Approximate values from a learned model (not calculations)

Formula; Space group; System; Functional; Remark; Result
V3Ir/InAs(100) stack; -; -; ML-DFT (r2SCAN); -; interface energy 1.20 J/m²
Ti2Na2P2O; I4/mmm; -; ML-DFT (r2SCAN); -; bulk modulus 67 GPa
ZnSnAs2; I-42d; (102) surface; ML-RPBE; -; adsorption energy of C by RPBE 4.02 eV
largely disordered Sr3Ir deposited on a-SiO2; -; -; ML-DFT (r2SCAN); "a learned potential made the glass; this method failed a lab check"; effective work function 2.82 eV